Calculated results with some random noise added

With approximate HSE, we obtain for Y on Hf's site next to a vacancy of O in monoclinic HfO2 [P21/c] a pairing energy ((Y_Hf–Va_O)⁺¹ formed from Y_Hf⁻¹ + Va_O⁺², energy cost of separating the pair) of 1.34 eV.